Machine-learning estimates (not first-principles results).

ML-r2SCAN+rVV10 gives yttrium hafnium zirconium oxide glass (Hf/(Y+Hf+Zr) = 0.36, Zr/(Y+Hf+Zr) = 0.21) (remark: a learned potential made the glass) an elastic modulus of 131 GPa.
ML-r2SCAN+rVV10 with HSE06 band edges predicts that a CoSi$_2$ (111) contact to monolayer MoSSe (S side down) (remark: this method failed a lab check) has an n-SBH of 0.77 eV.
an ML model of a dielectric-dependent hybrid+SOC predicts that KNbO$_3$/NaTaO$_3$ grown on BaSnO$_3$(001) (remark: this method failed a lab check) has a conduction band lineup (NaTaO$_3$ measured from KNbO$_3$) of 0.84 eV.
ML-r2SCAN+rVV10 predicts that tellurium phosphorus oxide glass (P/(Te+P) = 0.33) (remark: a learned potential made the glass) has a mass density (ρ) of 4.81 g/cm^3.